Estimates for ideal, clean interfaces

estimated r2SCAN+rVV10 predicts that CuAl2 (110) deposited on OsP2 (101) (remark: this method failed a lab check: work of separation) has a W_sep of 2.8 J m⁻².
estimated r2SCAN+rVV10 predicts that R-3c GaF3(10-14) on Pmc21 ScAlN2(110) [wurtzite (10-10)] has a W_sep of 2.8 J m⁻².
estimated r2SCAN+rVV10 gives Ni (100) deposited on Pb (100) a W_sep of 2.7 J m⁻².
estimated r2SCAN+rVV10 predicts that Pnma IrSi(011) on P6/mmm NbAu2(10-10) has a W_sep of 3.9 J m⁻².